Surrogate-model predictions

surrogate r²SCAN+rVV10 gives Fm-3m ScSb(100) on Pm-3m LaSn3(100) a separation work of 1.11 J/m². surrogate r²SCAN+rVV10 predicts that a Fe(110) [Im-3m]/AgInO2(01-12) [R-3m] junction (remark: this method failed a lab check: work of separation) has a separation work of 2.34 J/m². surrogate r²SCAN+rVV10 gives La(111)/Sc-terminated ScB2(0001) (remark: this method has passed no lab check, and failed one on pairs that react) an ideal work of separation (W_sep) of 2.07 J/m². surrogate r²SCAN+rVV10 gives a MnPt(110) [P4/mmm]/Co(110) [Fm-3m] junction a separation work of 3.99 J/m². surrogate r²SCAN+rVV10 predicts that I4/mcm Co2B(101) on Ccce AuSn4(001) has a separation work of 2.6 J/m². surrogate r²SCAN+rVV10 gives a VB(010) [Cmcm]/Ni2In3(01-11) [P-3m1] junction a separation work of 3.75 J/m². surrogate r²SCAN+rVV10 gives a KBr(100) [Fm-3m]/NaBr(100) [Fm-3m] junction a separation work of 0.18 J/m². surrogate r²SCAN+rVV10 predicts that Pm-3m LaCd(111) on P63/mmc Ta4AlC3(0001) has a separation work of 2.79 J/m².